Surrogate-model predictions

{"formula": "A-lanthanum sesquioxide", "case": "Br-Co pair (Br(O)–Coᵢ)", "xc": "ML-HSE06", "binding energy (positive if they attract) (between neutral defects) [eV]": 0.66}
{"formula": "monoclinic zirconium(IV) oxide", "case": "C-W pair (C(Zr)–W(Zr))", "xc": "surrogate HSE06", "binding energy (positive if they attract) (Fermi level at mid-gap) [eV]": 0.97}
{"formula": "alpha-quartz germanium(IV) oxide", "sg": "P3₁21", "case": "complex of an O interstitial and vanadium in an interstitial position", "xc": "estimated HSE06", "binding energy (positive if they attract) (O_i(0) + vanadium_i(+1) → O_i–vanadium_i(+1)) [eV]": 2.26}
{"formula": "4H-carborundum", "case": "Sc-N pair (Sc(C)–Nᵢ)", "xc": "ML-estimated HSE06", "binding energy (positive if they attract) (Sc_C(-1) + N_i(-1) → Sc_C–N_i(-2)) [eV]": 0.09}